Crystal, Method, Predicted second layer's gap [eV]
"junction between InGaAs (In content 87.5%) and InAsP (P content 18.75%), strained to In₀.₃₇₅Al₀.₆₂₅As (001)", ML-HSE06 + spin-orbit coupling, 0.534
In0.3125Al0.6875N/In0.0625Al0.0625Ga0.875N on ZnO(0001), ML-HSE06 + spin-orbit coupling, 3.03
Hg0.6875Zn0.1875Cd0.125Te/Cd0.5Mg0.5Te on CdTe(001), ML-HSE06 + spin-orbit coupling, 2.07
"junction between ZnCdSe (Zn content 37.5%) and GaP, strained to Hg₀.₄₃₇₅Mg₀.₅₆₂₅Se (001)", ML-HSE06 + spin-orbit coupling, 0.67
Hg0.1875Cd0.8125Te/Cd0.1875Mg0.8125Se on GaSb(110), ML-HSE06 + spin-orbit coupling, 2.72
In0.5625Al0.1875Ga0.25Sb/InSb on InP0.4375Sb0.5625(001), ML-HSE06 + spin-orbit coupling, 0.131
"junction between InGaSb (In content 93.75%) and InSb, strained to MgTe (001)", ML-HSE06 + spin-orbit coupling, 0.104
"junction between InGaP (In content 50%) and AlGaAs (Al content 37.5%), strained to InP (001)", ML-HSE06 + spin-orbit coupling, 1.20
"junction between InGaAs (In content 87.5%) and Al₀.₆₂₅Ga₀.₃₇₅As₀.₂₅Sb₀.₇₅, strained to InP (001)", ML-HSE06 + spin-orbit coupling, 1.22
"junction between AlN and In₀.₁₂₅Al₀.₆₂₅Ga₀.₂₅N, strained to AlN (0001)", ML-HSE06 + spin-orbit coupling, 3.80
"junction between InGaP (In content 31.25%) and In₀.₁₂₅Al₀.₄₃₇₅Ga₀.₄₃₇₅As, strained to InP (001)", ML-HSE06 + spin-orbit coupling, 1.30
GaAs0.75P0.25/In0.5Al0.125Ga0.375As0.6875P0.3125 on Ge(110), ML-HSE06 + spin-orbit coupling, 1.27
"junction between In₀.₃₇₅Al₀.₆₂₅As₀.₆₈₇₅Sb₀.₃₁₂₅ and In₀.₂₅Ga₀.₇₅As₀.₅₆₂₅Sb₀.₄₃₇₅, strained to GaSb (001)", ML-HSE06 + spin-orbit coupling, 0.274
"junction between SiSn (Sn content 3.125%) and Sn, strained to Si (001)", ML-HSE06 + spin-orbit coupling, 0.231
GaSb/In0.0625Ga0.9375As0.375Sb0.625 on GaAs0.3125Sb0.6875(001), ML-HSE06 + spin-orbit coupling, 0.519
"junction between InGaN (In content 12.5%) and In₀.₂₅Al₀.₆₂₅Ga₀.₁₂₅N, strained to ZnO (0001)", ML-HSE06 + spin-orbit coupling, 3.37
"junction between InGaAs (In content 56.25%) and InAsP (P content 56.25%), strained to In₀.₈₇₅Al₀.₁₂₅P (001)", ML-HSE06 + spin-orbit coupling, 0.91
"junction between InGaP (In content 87.5%) and In₀.₁₂₅Al₀.₁₈₇₅Ga₀.₆₈₇₅As, strained to InP (110)", ML-HSE06 + spin-orbit coupling, 0.78
"junction between MgSTe (Te content 68.75%) and InGaAs (In content 87.5%), strained to In₀.₁₂₅Al₀.₈₇₅Sb (001)", ML-HSE06 + spin-orbit coupling, 0.188
In0.4375Ga0.5625As/In0.5625Al0.4375As on AlSb(001), ML-HSE06 + spin-orbit coupling, 0.75
"junction between AlGaAs (Al content 18.75%) and InGaAs (In content 62.5%), strained to InP (110)", ML-HSE06 + spin-orbit coupling, 0.538
"junction between Al₀.₀₆₂₅Ga₀.₉₃₇₅As₀.₅₆₂₅Sb₀.₄₃₇₅ and SiGe (Ge content 59.375%), strained to Si₀.₉₀₆₂₅Ge₀.₀₉₃₇₅ (001)", ML-HSE06 + spin-orbit coupling, 0.78
"junction between In₀.₃₇₅Ga₀.₆₂₅As₀.₅₆₂₅P₀.₄₃₇₅ and Al₀.₉₃₇₅Ga₀.₀₆₂₅As₀.₈₇₅Sb₀.₁₂₅, strained to GaAs (001)", ML-HSE06 + spin-orbit coupling, 1.61
"junction between InAlP (In content 81.25%) and HgMgS (Hg content 6.25%), strained to GaAs (001)", ML-HSE06 + spin-orbit coupling, 3.78